WAu<sub>4</sub> (R-3m), (0001) facet
functional: ML-r2SCAN+rVV10
work function: 5.06 eV

Rh<sub>3</sub>Ba<sub>2</sub>Se<sub>2</sub> (R-3m)
functional: ML-PBEsol + spin-orbit coupling
resistivity at 300 K: 94 μΩ cm